Output of a DFT surrogate for real and hypothetical materials (not first-principles results).

Calculations on a neutral Zn vacancy in Ca2In5Zn5 [Pmmm] (Zn-rich) with ML-r2SCAN+rVV10 yield a formation enthalpy of 0.2 eV.
With ML-r2SCAN, we obtain for a neutral vacancy on the strontium sublattice (VSr) in strontium neodymium oxide Sr3NdO4 [No. 221] (Sr-rich) a formation enthalpy of 1.1 eV.
With ML-r2SCAN+rVV10, we obtain for a neutral vacancy on the selenium sublattice (VSe) in beryllium cadmium selenide BeCd3Se4 [No. 215] (Se-rich) a formation enthalpy of 2.7 eV.
Calculations on a neutral H vacancy in YSc2H3Se6 [P21/c] (H-rich) with ML-r2SCAN yield a formation enthalpy of 1.0 eV.
With ML-r2SCAN, we obtain for a neutral Co vacancy in CoSi4 [P3121] (Co-rich) a formation enthalpy of 3.0 eV.
With ML-r2SCAN, we obtain for a neutral vacancy on the nitrogen sublattice (VN) in calcium molybdenum nitride CaMo2N3 [No. 70] (N-rich) a formation enthalpy of 1.8 eV.
Calculations on a neutral vacancy on the oxygen sublattice (VO) in Cs4BeGa3Ti3O12(AsO4) [No. 1] (O-rich) with ML-r2SCAN yield a formation enthalpy of 2.1 eV.
With ML-r2SCAN, we obtain for a neutral vacancy on the nitrogen sublattice (VN) in lithium scandium hafnium nitride Li2ScHfN3 [No. 160] (N-rich) a formation enthalpy of 4.2 eV.